# Neural-network predictions (not first-principles results)

ML-r2SCAN+rVV10 with HSE06 band edges run on trigonal Al3Ga3As2S6 [P3m1], chlorine at the sulfur position (Cl(S)), growth conditions most conducive to defect formation (remark: further charges may be stable) finished: formation energy with Fermi level in mid gap = 0.49 eV
ML-PBEsol run on orthorhombic Sm3InS6 [Cmc21] (remark: 4f levels left out) finished: estimated band gap = 1.92 eV
ML-r2SCAN+rVV10 run on rhombohedral BaScSe2 [R-3m] finished: estimated band gap = 0.00 eV
ML-r2SCAN run on monoclinic Cd2Hf3O8 [C2/m], (40-1) facet finished: ionization energy = 6.87 eV
an ML model of the study of adsorption in HSE06 (starting from r2SCAN+rVV10's structures) run on La2SeS [P4/mmm], (113) surface finished: adsorption energy of H by HSE06 = -0.10 eV
ML-r2SCAN run on monoclinic Sr2ZnWO6 [C2/m], (10-1) facet finished: surface energy = 1.06 J/m2
ML-r2SCAN with HSE06 band edges run on Er5Si3–Si(110) interface (remark: this method failed a lab check; 4f levels left out) finished: electron barrier = 0.36 eV
ML-r2SCAN+rVV10 run on rhombohedral Si3Te4 [R-3m], (10-11) facet finished: surface energy = 0.32 J/m2
ML-r2SCAN run on Cd3Al/SiO2 (remark: a learned potential made the glass; this method failed a lab check) finished: effective work function = 3.85 eV
ML-HSE06 + SOC run on GaAs/Al0.6875Ga0.3125As0.25Sb0.75, (001) orientation, at the in-plane lattice constant of InAs (remark: this method failed a lab check) finished: electron barrier from the first layer into the second = 1.08 eV
ML-HSE06 run on tetragonal Ba3Au2 [P4/mbm] finished: estimated band gap = 0.00 eV
ML-G0W0 with spin-orbit coupling run on TiFeRuSi [F-43m] finished: estimated band gap = 0.57 eV
ML-r2SCAN run on orthorhombic CuAg6Se4 [P21212] finished: shear modulus = 14.0 GPa
ML-PBEsol + SOC run on cubic Au3In7 [Im-3m] finished: phonon-limited resistivity at 300 K = 16.4 μΩ cm
ML-r2SCAN+rVV10 run on monoclinic SrYAgS3 [C2/m] (remark: without LO-TO splitting) finished: top optical phonon = 298 cm-1
ML-r2SCANh run on orthorhombic TaTi7Al14NO36 [Pnna] finished: static permittivity = 16.4
ML-DD-RSH-CAM run on tetragonal AgZn2AlS4 [I-42m], nickel at the zinc position (Ni(Zn)) (remark: further charges may be stable) finished: transition level above valence band (0/-1) = 2.86 eV
ML-r2SCAN with HSE06 band edges run on YPt2–H-terminated diamond(100) interface (remark: this method failed a lab check) finished: electron barrier = 3.75 eV
ML-r2SCAN, from the Fermi surface run on tetragonal Sr3Cr3Cu20Ag10 [I-42m] finished: mean plasma frequency = 3.08 eV
ML-r2SCAN+rVV10 run on monoclinic Hf4H4BrKSb2O3 [P21/c] finished: mean electron mass = 1.00 m_e
ML-r2SCAN run on monoclinic ScGe2Bi3O10 [P21], single Bi ↔ Sc site swap, charge: 0 finished: energy to exchange two nearby atoms = 1.19 eV
ML-r2SCAN+rVV10 with HSE06 band edges run on VTe2/GaTe monolayer contact (remark: this method failed a lab check) finished: electron barrier = 1.21 eV
ML-r2SCAN+rVV10 run on triclinic Cs4Rb2Ho4Sb3As4 [P-1] finished: bulk modulus = 22.8 GPa
ML-r2SCAN on a learned potential's paths run on orthorhombic Zr5Si2Te2 [Cmce], interstitial zirconium diffusion, path: the easiest finished: migration barrier = 0.87 eV
an ML model of an optimally tuned hybrid with spin-orbit coupling run on monoclinic Si6Po2F12 [P21/c] finished: estimated band gap = 4.61 eV
ML-r2SCAN+rVV10 run on P63/mmc MoSe2(0001) on P4/nmm Bi2OS2(001) (remark: this method failed a lab check) finished: work of separation = 0.37 J/m²
ML-r2SCAN+U run on trigonal Tl3SnV2F9 [P-3m1] (remark: without LO-TO splitting) finished: top optical phonon = 458 cm-1
ML-r2SCAN+rVV10 run on monoclinic HfI2 [P21/m] finished: mean electron mass = 1.00 m_e
ML-r2SCAN run on orthorhombic Cs12Mg3NbSn16 [Cmcm], (110) facet finished: ionization energy = 2.15 eV
ML-r2SCAN+rVV10 run on cubic SrZrO3(100) on an AlGaN2(100) [wurtzite (11-20)] substrate (remark: this method failed a lab check) finished: work of separation = 2.87 J/m²
ML-r2SCAN+rVV10 with HSE06 band edges run on P63/mmc Zr2N2S(0001) on F-43m InP(111)A, fit 2 finished: valence offset (film less substrate) = -0.54 eV
an ML model of the study of a defect (r2SCAN, against HSE06's band edges) run on orthorhombic MgP2 [Pna21], hafnium at the phosphorus position (Hf(P)) (remark: further charges may be stable) finished: defect's formation energy in mid-gap, under the growth that favours it = 4.48 eV